Estimated by a model fitted to DFT

Q: What does ML-predicted HSE06 give for B on Si's site next to Sb on C's site in zinc-blende SiC?
A: The binding energy of the neutral pair is 3.77 eV.

Task: estimate the estimated HSE06 result for a Cd atom occupying a Hf site beside C replacing an O atom in polar orthorhombic HfO2 (remark: shallow levels aren't counted).
Answer: E(+4/+2) − E_VBM 2.72 eV